About these data: all values are estimated by a machine-learned model of the named method and are neither calculated nor measured. Some random noise has been added.

In this work, the pair dissociation energy (energy needed to split the neutral pair into isolated neutral defects) for interstitial Ti directly beside one Nb atom in an interstitial position in zinc-blende InP at the estimated HSE06 level is 0.8 eV.
The estimated HSE06 neutral binding energy (referenced to the two isolated neutral defects, positive if pairing is favoured) for a complex of C at an interstitial site and Ag occupying one Sn site at nearest-neighbour separation in SnO2 is 4.1 eV.
This section concerns Te on the S sublattice as a nearest neighbour of an added Hf atom on top of the layer in monolayer MoS2, whose binding energy (energy released when two neutral defects form a neutral pair) in estimated HSE06 is -0.9 eV.
This section concerns the N_O substitutional defect paired with substitutional As on the O site at nearest-neighbour distance in ZrO2, whose defect binding energy (pair and separate parts all uncharged, positive means bound) in estimated HSE06 is 0.5 eV.
Note that the estimated HSE06 neutral complex binding energy for a vacant O site and interstitial Hf side by side in BeO (P63mc) is about 1.7 eV.
Going by estimated HSE06, the neutral complex binding energy for one H atom in an interstitial position in the first coordination shell of interstitial Co in InGaAs2 (P-4m2) should be about 1.7 eV.
As for a single H interstitial and an extra Zr atom between lattice sites on neighbouring sites in 3C-SiC, the pair binding strength (energy by which the neutral pair lies below its separate neutral constituents) with estimated HSE06 comes out at 2.13 eV.
We consider ZnSe (F-43m) containing substitutional Sr on the Zn site and Mo occupying one Zn site as nearest neighbours, for which the estimated HSE06 binding energy (cost of moving the two defects far apart, all species neutral) is 0.66 eV.
The value we adopt for the estimated HSE06 association energy (energy released on pairing, with all species neutral) of an extra F atom between lattice sites and the Zn interstitial side by side in LaAlO3 (R-3c) is 4.4 eV.
With estimated HSE06, the neutral complex binding energy for the first-neighbour pair formed by the Co_i defect and the Pt interstitial in SiC (P63mc) is 2.2 eV.
For Na on the B sublattice immediately neighbouring the Cd_B substitutional defect in zinc-blende BAs, the binding energy (drop in energy from two distant neutral defects to one neutral pair) expected from estimated HSE06 is about 0.9 eV.
Within estimated HSE06, the binding energy for Ga occupying one Ge site and Cl occupying one O site in adjacent positions in the quartz-type GeO2 lattice (remark: all defects neutral) comes to about 5.07 eV.
Using estimated HSE06, we find that the binding energy for bulk 2H-MoS2 containing the H_i defect and an extra Hf atom between lattice sites as nearest neighbours (remark: all defects neutral) is 0.85 eV.
According to estimated HSE06, the complex binding energy (sum of the two neutral formation energies minus that of the neutral pair) for the nearest-neighbour configuration of a single H atom replacing O and the B interstitial in fluorite CeO2 equals 1.8 eV.
Turning to the nearest-neighbour pair of one Sb atom in place of a host O atom and Na at an interstitial site in rutile SnO2, the estimated HSE06 binding energy (cost of moving the two defects far apart, all species neutral) amounts to about 0.2 eV.
The estimated HSE06 number for the binding energy (drop in energy from two distant neutral defects to one neutral pair) of the 1NN complex of the V_Al defect with one Cr atom in place of a host Al atom in Al2O3 (C2/m) is 3.23 eV.
For the Mn-on-Ti substitution immediately neighbouring one Li atom in place of a host Sr atom in SrTiO3, the pairing energy (isolated neutral defects minus neutral pair, positive if bound) expected from estimated HSE06 is about 0.46 eV.
For reference, the estimated HSE06 neutral-pair binding energy for the 1NN complex of a vacancy left by a missing Hf atom with Re occupying one Hf site in hafnon, HfSiO4 is about 4.06 eV.
